Estimates, from a fitted model

For each compound: ML-estimated energy gap [eV]; ML-estimated volume per atom [Å³ per atom]
Sm0.92Ho0.08BSb2O8: 3.5, 12.41
Gd₂O₆ZnZr: 5.1, 12.70
I₃O₄V: 1.2, 21.4
Al₂BO₁₂P₃: 8.3, 12.16
CuH₆Pb₄S₁.₈Se₀.₂O₁₄: 3.0, 12.33
Cs2.9K0.1Sb2Cl9: 2.9, 33.2
MnO₆Si₂Zn: 5.1, 10.98
CaLiP: 2.3, 19.46
CsS₃YZn: 3.3, 26.7
Zn₀.₉Mn₀.₁Te (F-43m, no. 216): 2.3, 28.3
BiI₃Se₂Sn₂: 1.3, 34.3
Cu₂ZnGe₀.₇₂Si₀.₂₈Se₄: 1.5, 21.6
Zn₀.₉₉Hg₀.₀₁S: 3.5, 19.85
NdCa₀.₀₅Zn₀.₉₅PO: 2.0, 17.76
KSnAu₀.₅Ag₀.₅S₃: 2.2, 26.6
K₀.₉Na₀.₁AsSe₂: 1.9, 29.5
CsP₂S₇Sc: 2.7, 26.1
NaLi3Bi3O3: 0.77, 18.05
IrO₇Y₃ (Cmcm, no. 63): 0.8, 12.64
KS₃YbZn: 2.5, 23.6
Ag₂BeS₄Sn: 2.3, 20.9
Ba2MgSb2: 1.0, 36.8
Cl₂CsISn: 2.1, 38.0
Ag₈Al₂O₁₁Si₂: 2.4, 13.37
As0.8P1.2Pb3O8: 3.9, 14.84
In7As4P3 (F-43m): 0.78, 26.7
Ga₀.₆₄Ge₀.₃₁₅Te₀.₀₃₅Cu₀.₆₈S₂: 2.2, 19.87
La₀.₈₃Bi₁.₁₇S₃: 1.1, 25.1
Li₀.₁₈Na₀.₈₂AsSe₂: 1.7, 25.1
Cd₀.₄₅Ga₂.₂₅Ag₀.₂₅Hg₀.₀₅Te₄: 1.0, 31.0
CdK₂Se₈Si₃: 2.8, 27.8
Cd₀.₉₁Cu₀.₀₉S (P6₃mc, no. 186): 2.2, 23.9